According to ML-DFT (r2SCAN), the As1 Rh2 Sn1 Sr1(103) surface in P4/nmm has a work function of 3.77 eV.
At the ML-DFT (r2SCAN) level, the Ag1 Sr4(310) surface in I4/m shows a work function of 2.68 eV.
According to ML-DFT (r2SCAN), the Al1 Fe4 Ge1(010) surface in Pmc21 has a work function of 4.50 eV.
At the ML-DFT (r2SCAN) level, the Lu1 Se1(100) surface in Fm-3m shows a work function of 2.78 eV.
According to ML-DFT (r2SCAN), the B2 Ba1 Ca1 Ir3 Sn2(010) surface in Pmn21 has a work function of 2.23 eV.
According to ML-DFT (r2SCAN), the Al2 Ca2 Cu3 Pd3 Rh1(131) surface in Cccm has a work function of 3.92 eV.
At the ML-DFT-PBEsol level, the (111) surface of Ba2Mn9Ge7 in Amm2 shows a work function of 3.61 eV.
At the ML-DFT (r2SCAN) level, the (10-1) surface of Al6Zn4Ga2Rh3O25 in P21/c shows a work function of 6.63 eV.
At the ML-DFT (r2SCAN) level, the C3 Pb1 Zr4(01-11) surface in R-3m shows a work function of 3.52 eV.
According to ML-DFT (r2SCAN), the (110) surface of InMg in Pm-3m has a work function of 3.88 eV.
At the ML-DFT (r2SCAN) level, the Ba7 Ti3(100) surface in C2/m shows a work function of 2.38 eV.
At the ML-DFT (r2SCAN) level, the (101) surface of Mn6Rh5Pt in Cmmm shows a work function of 4.23 eV.
According to ML-DFT (r2SCAN), the Sn2 Sr3(111) surface in P4/mbm has a work function of 2.94 eV.
At the ML-DFT (r2SCAN) level, the (10-11) surface of Zr in P6/mmm shows a work function of 3.75 eV.
According to ML-r2SCAN+rVV10, the Nb2 S6 Ta1(201) surface in C2/m has a work function of 5.49 eV.
According to ML-DFT (r2SCAN), the Au1 N1 Sr2 Zn1(001) surface in P4/mmm has a work function of 3.13 eV.